Estimates, from a fitted model

For each compound: ML-estimated band gap energy [eV]; ML-estimated heat of formation [eV/atom]; ML-estimated volume per atom [Å³ per atom]
Si0.07Ti0.93F4 is 5.63, -3.46, 13.49
ordered Mg0.5Zn0.5S is 4.22, -1.37, 21.1
CuIn0.93Al0.07Se2 is 1.08, -0.54, 24.1
BaGe4N7Y is 3.46, -0.69, 13.55
Ce2MnOPb2S6 is 1.42, -1.60, 22.7
Cl4K6O (space group R-3c) is 4.15, -1.99, 28.8
ScB2HO5 is 6.18, -2.79, 9.70
Ag2Ga2Hf0.5Zr0.5S6 is 2.19, -0.94, 21.5